Sr₂CuO₂I [P2₁/m, no. 11] by ML-r²SCAN+rVV10 shifted to the HSE06 gap -> direct optical absorption onset E_onset at 10 μm⁻¹ 4.60 eV
Gd₂SF₄ [P4₂/mnm, no. 136] by ML-r²SCAN shifted to the HSE06 gap -> direct optical absorption onset E_onset at 10 μm⁻¹ 5.20 eV
CaAu2F8 [P21/c] by ML-r²SCAN shifted to the HSE06 gap -> direct optical absorption onset E_onset at 10 μm⁻¹ 6.00 eV
C₄H₇N₈NaO₃ [P1̄, no. 2] by ML-r²SCAN+rVV10 shifted to the HSE06 gap -> direct optical absorption onset E_onset at 10 μm⁻¹ 4.92 eV
Cs₂PdBrCl₃ [Amm2, no. 38] by ML-r²SCAN+rVV10 shifted to the HSE06 gap -> direct optical absorption onset E_onset at 10 μm⁻¹ 4.48 eV
Rb₂NaTlCl₆ [I4/m, no. 87] by ML-r²SCAN shifted to the HSE06 gap + SOC -> direct optical absorption onset E_onset at 10 μm⁻¹ 3.81 eV
SnS(SeS₃) [P2₁, no. 4] by ML-r²SCAN shifted to the HSE06 gap -> direct optical absorption onset E_onset at 10 μm⁻¹ 2.61 eV
Sr₈BrN₄Cl₂F [R3̄m, no. 166] by ML-r²SCAN+rVV10 shifted to the HSE06 gap -> direct optical absorption onset E_onset at 10 μm⁻¹ 3.37 eV
Cs₈K₄Na₇S₇Cl₄₇ [P1̄, no. 2] by ML-r²SCAN+rVV10 shifted to the HSE06 gap -> direct optical absorption onset E_onset at 10 μm⁻¹ 3.74 eV
N₁₃H₂₀Br₂O₅ [P1, no. 1] by ML-r²SCAN+rVV10 shifted to the HSE06 gap -> direct optical absorption onset E_onset at 10 μm⁻¹ 3.54 eV
Cs₄OI₂ [I4/mmm, no. 139] by ML-r²SCAN+rVV10 shifted to the HSE06 gap -> direct optical absorption onset E_onset at 10 μm⁻¹ 4.65 eV
Li2TcO3 [C2/c] by ML-r²SCAN shifted to the HSE06 gap -> direct optical absorption onset E_onset at 10 μm⁻¹ 3.30 eV
Na₂LaMnSn₂HS₇ [Cc, no. 9] by ML-r²SCAN shifted to the HSE06 gap -> direct optical absorption onset E_onset at 10 μm⁻¹ 3.37 eV
AgIn₃Te₅ [R3, no. 146] by ML-r²SCAN+rVV10 shifted to the HSE06 gap -> direct optical absorption onset E_onset at 10 μm⁻¹ 2.11 eV
Ca4Tm4Zr6TiO24 [Cm] by ML-r²SCAN shifted to the HSE06 gap -> direct optical absorption onset E_onset at 10 μm⁻¹ 5.62 eV
RhRuBr₂F₄ [R32, no. 155] by ML-r²SCAN+rVV10 shifted to the HSE06 gap -> direct optical absorption onset E_onset at 10 μm⁻¹ 2.55 eV
P₈H₇BrGaNO [P2₁/c, no. 14] by ML-r²SCAN+rVV10 shifted to the HSE06 gap -> direct optical absorption onset E_onset at 10 μm⁻¹ 3.66 eV
BeInZnF₆ [P3̄1c, no. 163] by ML-r²SCAN shifted to the HSE06 gap -> direct optical absorption onset E_onset at 10 μm⁻¹ 3.38 eV
Lu₂OSe₂ [Pnma, no. 62] by ML-r²SCAN shifted to the HSE06 gap -> direct optical absorption onset E_onset at 10 μm⁻¹ 3.61 eV
Cs3Ca2NpTe6 [C2] by ML-r²SCAN+rVV10 shifted to the HSE06 gap -> direct optical absorption onset E_onset at 10 μm⁻¹ 1.33 eV
YMnGeO₅ [P1̄, no. 2] by ML-r²SCAN+U shifted to the HSE06 gap -> direct optical absorption onset E_onset at 10 μm⁻¹ 4.23 eV
CeMo₂AsO₉ [C2/c, no. 15] by ML-r²SCAN+U shifted to the HSE06 gap -> direct optical absorption onset E_onset at 10 μm⁻¹ 5.24 eV
La10Si3C2Br10 [Cc] by ML-r²SCAN shifted to the HSE06 gap + SOC -> direct optical absorption onset E_onset at 10 μm⁻¹ 1.06 eV
iodosyl sulfate (SI₂O₆) [C2/c, no. 15] by ML-r²SCAN+rVV10 shifted to the HSE06 gap -> direct optical absorption onset E_onset at 10 μm⁻¹ 3.50 eV
Pr₂Te₄O₁₁ [C2/c, no. 15] by ML-r²SCAN shifted to the HSE06 gap -> direct optical absorption onset E_onset at 10 μm⁻¹ 4.97 eV
Ra3Ga2SnO8 [P-3m1] by ML-r²SCAN shifted to the HSE06 gap -> direct optical absorption onset E_onset at 10 μm⁻¹ 4.96 eV
Sr₃V(SiO₃)₃ [R3̄, no. 148] by ML-r²SCAN+U shifted to the HSE06 gap -> direct optical absorption onset E_onset at 10 μm⁻¹ 5.55 eV
AgCoF₄ [C2/c, no. 15] by ML-r²SCAN shifted to the HSE06 gap -> direct optical absorption onset E_onset at 10 μm⁻¹ 2.45 eV
KIrTeO6 [Imma] by ML-r²SCAN shifted to the HSE06 gap -> direct optical absorption onset E_onset at 10 μm⁻¹ 1.68 eV
LiSbTeH₄S₂ [R3m, no. 160] by ML-r²SCAN shifted to the HSE06 gap -> direct optical absorption onset E_onset at 10 μm⁻¹ 3.13 eV
EuGe₂O₂Cl₂ [P1, no. 1] by ML-r²SCAN shifted to the HSE06 gap -> direct optical absorption onset E_onset at 10 μm⁻¹ 2.61 eV
KBeBr₃ [P6₃/mmc, no. 194] by ML-r²SCAN+U+rVV10 shifted to the HSE06 gap -> direct optical absorption onset E_onset at 10 μm⁻¹ 6.67 eV